# Values estimated by a neural network for materials that may not exist

Formula  Space group  Case  Method  Frequency below which heat is carried (90%) [cm-1]
BaCo₂(TaO₄)₂  R3̄  at 300 K  ML-r²SCAN+U  220
KYHfS₄  Cmcm  at 300 K  ML-r2SCAN  170
Tm₂Te₄O₁₁  C2/c  at 300 K  ML-r2SCAN  146
MgZn₂P₂  P3̄m1  at 300 K  ML-r2SCAN  142
BaNi(SO₄)₂  C2/m  at 300 K  ML-r²SCAN+U  287
La₃NbO₇  Pnma  at 300 K  ML-r2SCAN  286
In6Fe3Te4Se8  C2  at 300 K  ML-r2SCAN  54.7
Sr₂MgSc₂O₇  C2/c  at 300 K  ML-r2SCAN  289